Learned estimates of DFT results

Crystal; Symmetry; Functional; Remark; Result
BaSi2O5; C2/c; ML-r2SCAN; -; bulk modulus B_0 55 GPa
amorphous Ge54Si6Se28Te12; -; ML-r2SCAN+D3; a learned potential made the glass; ΔE_f -0.03 eV/atom